# Surrogate-model predictions

Ni$_{2}$Ag$_{8}$In (I4/mmm, #139)
functional: ML-r2SCAN
rms Fermi velocity: 7.48 ×10⁵ m/s

La$_{4}$N$_{2}$Se$_{2}$O (0 1 0) (C2/m, #12), from the bulk band edges
functional: ML-HSE06
electron affinity: 1.92 eV

ordered CaP$_{0.75}$Sb$_{0.25}$ (P2/c, #13)
functional: ML-r2SCAN+rVV10
formation energy with spin-orbit coupling: -1.26 eV/atom

Sc$_{7}$Si$_{3}$ (I4/mcm, #140)
functional: ML-r2SCAN
unscreened plasma energy of free electrons: 1.69 eV

YRh4Ga4 (P42/n)
functional: ML-r2SCAN
interband ε2 (1.25 eV): 27.0

FrLi$_{5}$Cl$_{6}$ (C2/m, #12)
functional: ML-r2SCAN+rVV10 shifted to the HSE06 gap
refractive index at long wavelengths: 1.67

PbBi2Ti2O9 (Cmc21), interstitial H, in the growth that favours it most
functional: ML-r2SCAN with HSE06 band edges
remark: further charges may be stable
formation energy with Fermi level at valence band top (charge 0): 1.24 eV

Sr$_{4}$Ga$_{6}$Ge$_{2}$O$_{17}$ (R3m, #160)
functional: ML-r2SCAN
highest phonon frequency: 846 cm-1

Ca$_{3}$CuZn$_{2}$ (Amm2, #38)
functional: ML-r2SCAN
interband ε2 (0.75 eV): 44.2

SrMg$_{2}$As (P4/mmm, #123)
functional: ML-r2SCAN
volume: 26.5 Å³ per atom

ordered AgIn$_{0.5}$Al$_{0.5}$Se$_{2}$ (I-4, #82)
functional: ML-r2SCAN+rVV10
widest phonon gap: 109 cm-1

RbCaF$_{3}$ (Pnma, #62), F self-interstitial
functional: ML-r2SCAN with HSE06 band edges
remark: further charges may be stable
transition level below conduction band (+1/0): 7.95 eV